ML estimates for known or invented materials (not first-principles results):

With ML-DFT (r2SCAN), we obtain for Sc3Al2Zn3 (space group Immm) a ρλ along the worst axis of 22 ×10⁻¹⁶ Ω m².
Calculations on ZrMoLi2Ir2Al2 (space group P-4m2) with ML-DFT (r2SCAN) yield a ρλ along the worst axis of 128 ×10⁻¹⁶ Ω m².
With ML-DFT (r2SCAN), we obtain for La4Si3Ni4Ge (space group C2/c) a ρλ along the worst axis of 34 ×10⁻¹⁶ Ω m².
Calculations on LaCoGe₃SbAu₆ (space group P4/mmm, tetragonal) with ML-DFT (r2SCAN) yield a ρλ along the worst axis of 31 ×10⁻¹⁶ Ω m².
With ML-DFT (r2SCAN), we obtain for Sr₂Fe₉Ag₂Pd₃Au₅ (space group C2, monoclinic) a ρλ along the worst axis of 30 ×10⁻¹⁶ Ω m².
With ML-DFT (r2SCAN), we obtain for Sc₆SbP₅ (space group P2₁/m, monoclinic) a ρλ along the worst axis of 59 ×10⁻¹⁶ Ω m².
With ML-DFT (r2SCAN), we obtain for BaCaAl₄Pd₄ (space group I4/mmm, tetragonal) a ρλ along the worst axis of 36 ×10⁻¹⁶ Ω m².
With ML-DFT (r2SCAN), we obtain for Lu₆S₅ (space group C2/m, monoclinic) a ρλ along the worst axis of 29 ×10⁻¹⁶ Ω m².
Calculations on LuAgIn (space group P-62m) with ML-DFT (r2SCAN) yield a ρλ along the worst axis of 56 ×10⁻¹⁶ Ω m².
With ML-DFT (r2SCAN), we obtain for Ac₂₁Al₇Pt₁₂ (space group P3, trigonal) a ρλ along the worst axis of 64 ×10⁻¹⁶ Ω m².
Calculations on Nb₃TlN₂ (space group P6₃/mmc, hexagonal) with ML-DFT (r2SCAN) yield a ρλ along the worst axis of 24 ×10⁻¹⁶ Ω m².
With ML-DFT (r2SCAN), we obtain for Pd₁₃Al₅ (space group C2/m, monoclinic) a ρλ along the worst axis of 24 ×10⁻¹⁶ Ω m².
With ML-DFT (r2SCAN), we obtain for La₂NiAl₈ (space group P4/mmm, tetragonal) a ρλ along the worst axis of 44 ×10⁻¹⁶ Ω m².
With ML-DFT (r2SCAN), we obtain for PrY2Sn12Rh6 (space group Pnma) a ρλ along the worst axis of 106 ×10⁻¹⁶ Ω m².
With ML-DFT (r2SCAN), we obtain for LaSc₂Al₄Ga₂ (space group Ima2, orthorhombic) a ρλ along the worst axis of 25 ×10⁻¹⁶ Ω m².
Calculations on Fe₆AuAl (space group P4/mmm, tetragonal) with ML-DFT (r2SCAN) yield a ρλ along the worst axis of 12 ×10⁻¹⁶ Ω m².
With ML-DFT (r2SCAN), we obtain for CaNb₆Sn₆ (space group P6/mmm, hexagonal) a ρλ along the worst axis of 41 ×10⁻¹⁶ Ω m².
With ML-DFT (r2SCAN), we obtain for Rh₆Ta₅Al (space group Immm, orthorhombic) a ρλ along the worst axis of 29 ×10⁻¹⁶ Ω m².
With ML-DFT (r2SCAN), we obtain for LaTb₃Ga₄Ge₄Au₈ (space group Pmmm, orthorhombic) a ρλ along the worst axis of 40 ×10⁻¹⁶ Ω m².
Calculations on SrNi₂Ga₅ (space group Immm, orthorhombic) with ML-DFT (r2SCAN) yield a ρλ along the worst axis of 21 ×10⁻¹⁶ Ω m².
With ML-DFT (r2SCAN), we obtain for Zr13Sc2NbZn6O4 (space group P4/mmm) a ρλ along the worst axis of 50 ×10⁻¹⁶ Ω m².
Calculations on LaCuSbO (space group P4/nmm, tetragonal) with ML-DFT (r2SCAN) yield a ρλ along the worst axis of 206 ×10⁻¹⁶ Ω m².
Calculations on AlGaCu₈Sn₂ (space group Pm, monoclinic) with ML-DFT (r2SCAN) yield a ρλ along the worst axis of 14 ×10⁻¹⁶ Ω m².
With ML-DFT (r2SCAN), we obtain for Ti₄Tc₈RuW₂ (space group Cmmm, orthorhombic) a ρλ along the worst axis of 18 ×10⁻¹⁶ Ω m².
With ML-DFT (r2SCAN), we obtain for HfCdPt₂ (space group Pnma, orthorhombic) a ρλ along the worst axis of 28 ×10⁻¹⁶ Ω m².
With ML-DFT (r2SCAN), we obtain for MgAg₃Ge₄ (space group Pm, monoclinic) a ρλ along the worst axis of 24 ×10⁻¹⁶ Ω m².
With ML-DFT (r2SCAN), we obtain for ZrZnCu (space group P63/mmc) a ρλ along the worst axis of 21 ×10⁻¹⁶ Ω m².
Calculations on YTi₃Al₃GaPd₈ (space group I4mm, tetragonal) with ML-DFT (r2SCAN) yield a ρλ along the worst axis of 42 ×10⁻¹⁶ Ω m².
Calculations on FeIr (space group Amm2, orthorhombic) with ML-DFT (r2SCAN) yield a ρλ along the worst axis of 20 ×10⁻¹⁶ Ω m².
With ML-DFT (r2SCAN), we obtain for CeIrGa₄Si₂ (space group P4/mmm, tetragonal) a ρλ along the worst axis of 33 ×10⁻¹⁶ Ω m².
With ML-DFT (r2SCAN), we obtain for Ta₄Zn₂Co₉Cu₃ (space group R3m, rhombohedral) a ρλ along the worst axis of 38 ×10⁻¹⁶ Ω m².
With ML-DFT (r2SCAN), we obtain for ZrFe₂Al₅ (space group I4/mmm, tetragonal) a ρλ along the worst axis of 34 ×10⁻¹⁶ Ω m².